strontium yttrate (SrY2O4) [No. 63], Mg_Y center | ML-r2SCAN with HSE06 band edges (remark: further charges may be stable) | transition level above valence band (0/-1) 1.22 eV
amorphous SiO2/HfO2 with a mixed-oxide dipole layer (50% Sc, 50% Y, 3.6×10¹⁴ cations/cm²) | ML-r²SCAN (remark: a learned potential made the glass; this method failed a lab check; the HfO2 is largely crystalline) | threshold shift -0.261 V
amorphous Si29.3Al3.8Mg1.4O65.6 | an ML model of a learned potential | density 2.23 g/cm³
amorphous In–Zr–O–N (25.4 at.% In, 18.4 at.% Zr, 19.1 at.% O and 37.1 at.% N) | ML-r²SCAN (remark: a learned potential made the glass) | static dielectric constant 24.7